| Crystal | Symmetry | Theory | Result |
|---|---|---|---|
| intermetallic Nb5Fe4Pb | C2/m, no. 12 | ML-r2SCAN, quasi-harmonic to first order | r²SCAN orientation-averaged coefficient of linear thermal expansion at 300 K 7.9 ppm/°C |
| Sr8Si11 (strontium silicide) | Imm2, no. 44 | ML-DFT (r2SCAN) | direction-averaged coefficient of linear thermal expansion (CLTE) at 300 K 14.0 ppm/°C |
| intermetallic Cr5RuRh6 | Immm, no. 71 | ML-r2SCAN, quasi-harmonic to first order | r²SCAN orientation-averaged coefficient of linear thermal expansion at 300 K 9.7 ppm/°C |
| CaLaCuS3 (calcium lanthanum copper sulfide) | Pnma, no. 62 | ML-r2SCAN+rVV10 | direction-averaged coefficient of linear thermal expansion (CLTE) at 300 K 13.3 ppm/°C |
| Ga2GeTe | I-42d, no. 122 | ML-DFT (r2SCAN) | direction-averaged coefficient of linear thermal expansion (CLTE) at 300 K 8.5 ppm/°C |
| Zr2Ru5GeB2 | P-3m1, no. 164 | ML-r2SCAN+rVV10, quasi-harmonic to first order | r²SCAN orientation-averaged coefficient of linear thermal expansion at 300 K 7.1 ppm/°C |
| PuHf6ZrBr4Cl4 | R-3, no. 148 | ML-r2SCAN, quasi-harmonic to first order | r²SCAN orientation-averaged coefficient of linear thermal expansion at 300 K 15.0 ppm/°C |
| TaFeGe (tantalum iron germanide) | Pnma, no. 62 | ML-r2SCAN+rVV10, quasi-harmonic to first order | r²SCAN orientation-averaged coefficient of linear thermal expansion at 300 K 7.8 ppm/°C |
| Bi6Te9Se8 | P4/mmm, no. 123 | ML-r2SCAN, quasi-harmonic to first order | r²SCAN orientation-averaged coefficient of linear thermal expansion at 300 K 19.6 ppm/°C |
| Cu3O4 (copper oxide) | C2/c, no. 15 | ML-r2SCAN+U | direction-averaged coefficient of linear thermal expansion (CLTE) at 300 K 7.0 ppm/°C |
| ScInFe2As4 (scandium indium iron arsenide) | I-42d, no. 122 | ML-r2SCAN+rVV10 | direction-averaged coefficient of linear thermal expansion (CLTE) at 300 K 4.6 ppm/°C |
| K2NaZn2H5C4O14 | P21/c | ML-DFT (r2SCAN) | direction-averaged coefficient of linear thermal expansion (CLTE) at 300 K 18.1 ppm/°C |
| Ti6ZnSb | Pm-3 | ML-DFT (r2SCAN) | direction-averaged coefficient of linear thermal expansion (CLTE) at 300 K 9.7 ppm/°C |
| AlGeS3 | P-31m | ML-r2SCAN+rVV10, quasi-harmonic to first order | r²SCAN orientation-averaged coefficient of linear thermal expansion at 300 K 9.9 ppm/°C |
| Y5Si15Mo12Rh10Au9 | Fmmm, no. 69 | ML-r2SCAN, quasi-harmonic to first order | r²SCAN orientation-averaged coefficient of linear thermal expansion at 300 K 8.2 ppm/°C |
| C16H8O8Th | P1, no. 1 | ML-r2SCAN, quasi-harmonic to first order | r²SCAN orientation-averaged coefficient of linear thermal expansion at 300 K 12.1 ppm/°C |